About these data: all values are estimated by a machine-learned model of the named method and are neither calculated nor measured. Some random noise has been added.

If estimated r2SCAN is used for W-ended WC(0001) (tungsten carbide structure) coated with Sn(100), with S at 0.40 monolayer coverage at the boundary (remark: not checked against measurements), the resulting work of adhesion (energy per area to part the interface into relaxed surfaces, leaving the impurity where the energy is lower) is 0.8 J/m2.
At the estimated r2SCAN level, the bulk-to-interface transfer energy (dopant energy at the best interface site minus that in the semiconductor) for Bi substituting for Si at the Si(111) face beneath a layer of Re (remark: an idealized interface) is about -0.5 eV.
For the defect-defect binding energy for an interstitial Ru atom in the first coordination shell of Mo substituting for In in In2O3 (remark: all defects neutral), the estimated HSE06 value is 0.5 eV.
Estimated r2SCAN+rVV10 predicts the relaxed separation work (lower of the values for leaving the impurity on the film or on the substrate) for the Cd(0001)/SiC(110) (zinc blende structure) interface with Mn at an areal density of 5.0 nm^-2 (remark: this method failed its lab check) to be about 1.9 J/m².
The estimated r2SCAN+rVV10 functional places the relaxed work of separation (cost per unit area of detaching the film, with the impurity on the more favourable face) for TiAl(101) on TiSi-ended Mn5Si3-type Ti5Si3(0001) with S at 11.5 atoms per nm² trapped beneath the film (remark: this method has passed no lab check, and failed one on pairs that react) at 1.81 J/m2.
Estimated HSE06 interstitial detachment energy (cost of moving the added interstitial far from the cluster, all species neutral) for the complex formed when an interstitial Zn atom joins the Se2V cluster in Si: 3.84 eV.
The entry for a single Ag interstitial placed at the Li (bcc)-on-Si(111) interface (remark: an idealized interface) records the estimated r2SCAN segregation energy (negative when the best interface site is more stable than a site inside the semiconductor) as -2.81 eV.
Evaluating the segregation energy (negative when the best interface site is more stable than a site inside the semiconductor) for the amorphous Ba0.8La0.2O1.1/Si(001) heterointerface hosting an interstitial Ag atom (remark: an idealized interface; a learned potential made the glass) with estimated r2SCAN gives -1.4 eV.
The value we adopt for the estimated r2SCAN film-substrate work of separation (including relaxation, with the impurity remaining on the surface where it is more stable) of an overlayer of Sn(100) on TaN(001) (rock salt structure) with a sheet density of 7.3e14 F atoms per cm² at the buried interface (remark: not checked against measurements) is 0.1 J/m2.
The estimated HSE06 value of the binding energy for a defect pair in germanium with Cl substituting for Ge next to Pd at a site normally held by Ge (remark: all defects neutral) is 1.8 eV.
Note on La5Si3 on Si(001) with the W_i defect at the interface (remark: an idealized interface): bulk-to-interface transfer energy (dopant energy at the best interface site minus that in the semiconductor) with estimated r2SCAN is -1.58 eV.
If you need the pair binding energy (energy of the isolated neutral defects minus that of the neutral pair) for an interstitial B atom adjacent to the Ta_i defect in zinc-blende GaP, estimated HSE06 gives 2.00 eV.
For the interfacial dopant segregation energy of the HfGe/Ge(110) heterointerface hosting Sn substituting for Ge (remark: an idealized interface), estimated r2SCAN yields -0.3 eV.
